Al0.875Ga0.125As0.0625Sb0.9375/GaP on GaSb(001) | ML-HSE06+SOC (remark: this method failed a lab check) | hole barrier from the first layer into the second: 0.02 eV
TaReO₆ (P1), point defect v_{Re} | an ML model of the study of a defect (r2SCAN, against HSE06's band edges) (remark: further charges may be stable) | defect's formation energy in mid-gap, under the growth that favours it: 6.09 eV
La4Zn5P (P-1) | ML-PBEsol | bulk modulus: 58 GPa
Cs₂HgCl₄ (P2₁/c) | ML-r2SCAN+rVV10 | hole mass: 4.3 m_e